Estimated by a model fitted to DFT

## TbZn(111) on top of SrMg2As2(10-11)
ML-r2SCAN+rVV10 results
remark: this method failed a lab check: work of separation
interface separation energy: 1.4 J/m²

## R-3 CaPdF6(01-12) on Pnna BiNbO4(100)
ML-r2SCAN+rVV10 results
interface separation energy: 0.8 J/m²